Estimates for ideal, clean interfaces

Cmcm CrB(021) on C2/m In2Ge2O7(110) by ML-estimated r2SCAN+rVV10 (remark: this method failed a lab check: work of separation) -> work of separation 3.04 J/m²
P-6m2 MoP(10-11) on P63/mmc WSe2(0001) by ML-estimated r2SCAN+rVV10 (remark: this method failed a lab check: work of separation) -> work of separation 0.84 J/m²
Pm-3m NdZn(110) on Pm-3m YZn(111) by ML-estimated r2SCAN+rVV10 -> work of separation 2.1 J/m²
cubic Cs₂SnCl₆ (111) covered by orthorhombic TiB (101) by ML-estimated r2SCAN+rVV10 (remark: this method failed a lab check: work of separation) -> work of separation 2.32 J/m²
rhombohedral AlF₃ (011̄2) covered by monoclinic Ni₃Sn₄ (100) by ML-estimated r2SCAN+rVV10 (remark: this method failed a lab check: work of separation) -> work of separation 0.5 J/m²
cubic PdCu₃ (100) covered by cubic Cu₃Au (100) by ML-estimated r2SCAN+rVV10 -> work of separation 4.28 J/m²
hexagonal Ti₂GaN (0001) covered by rhombohedral MoB₂ (101̄4) by ML-estimated r2SCAN+rVV10 -> work of separation 5.11 J/m²
rhombohedral BiFeO₃ (112̄0) covered by cubic NiSi₂ (111) by ML-estimated r2SCAN+rVV10 (remark: this method failed a lab check: work of separation) -> work of separation 2.08 J/m²
I-4 ZnAl2Te4(100) on I-42m Cu2WS4(001) by ML-estimated r2SCAN+rVV10 -> work of separation 0.15 J/m²
hexagonal SrIn₂P₂ (101̄0) covered by cubic PbF₂ (110) by ML-estimated r2SCAN+rVV10 -> work of separation 0.43 J/m²
Fm-3m NiSi2(111) on Fm-3m BaO(100) by ML-estimated r2SCAN+rVV10 (remark: this method failed a lab check: work of separation) -> work of separation 1.06 J/m²
cubic CoAl (100) covered by tetragonal Ni₃P (100) by ML-estimated r2SCAN+rVV10 -> work of separation 4.66 J/m²
rhombohedral As (0001) covered by tetragonal TaAs (103) by ML-estimated r2SCAN+rVV10 -> work of separation 0.6 J/m²
P63/mmc Ru(10-10) on P42/ncm AuBr(001) by ML-estimated r2SCAN+rVV10 (remark: this method failed a lab check: work of separation) -> work of separation 1.02 J/m²
monoclinic ZrS₃ (001) covered by trigonal GeO₂ (101̄0) by ML-estimated r2SCAN+rVV10 -> work of separation 0.24 J/m²
Pm-3m ThRh3(100) on C2/m TiO(20-1) by ML-estimated r2SCAN+rVV10 -> work of separation 4.67 J/m²